Machine-learning estimates for known or invented materials.

[ML-r2SCAN] rhombohedral Sc2SiSe (#166): resistivity at 300 K = 21.5 μΩ cm
[an ML model of a dielectric-dependent hybrid + spin-orbit coupling] Ba0.5Sr0.5TiO3/SrZrO3 heterojunction on Ba0.5Pb0.5TiO3(001) (remark: this method failed a lab check): hole barrier from the first layer into the second = 0.85 eV
[ML-r2SCAN] Sc in Cu at 900 K: free energy of segregation to grain boundaries = -0.78 eV
[ML-r2SCAN] monoclinic Be3ZnSi2Ge2N8 (#6): estimated band gap = 4.39 eV